| crystal | symmetry | theory | mean electron mass [electron masses] |
|---|---|---|---|
| MgBeGeO4 | R3 | ML-r2SCAN | 0.46 |
| Na2Mg3F8 | R-3m | ML-r2SCAN | 0.57 |
| RhBiScSeClO3 | P21/m, #11 | ML-r2SCAN | 0.72 |
| Li4Na8As3PO16 | P1, #1 | ML-r2SCAN | 0.56 |
| SnGa2GeS6 | Fdd2, #43 | ML-r2SCAN+rVV10 | 1.05 |
| BaSbCuSe3 | P21/m, #11 | ML-r2SCAN+rVV10 | 0.34 |
| TiMg4N4 | Cmcm, #63 | ML-r2SCAN, without spin-orbit coupling, over all directions | 0.53 |
| rubidium hexafluorohafnate(IV) | P-3m1, #164 | ML-r2SCAN+U | 0.58 |
| PbBiO2At | I4mm | ML-r2SCAN | 0.255 |
| MgAgAsO4 | I-4, #82 | ML-r2SCAN | 0.44 |
| Bi2Co2Mn3BO12 | I-4m2, #119 | ML-r2SCAN+U | 1.66 |
| Zr2AtBr5 | Amm2, #38 | ML-r2SCAN+rVV10 | 1.41 |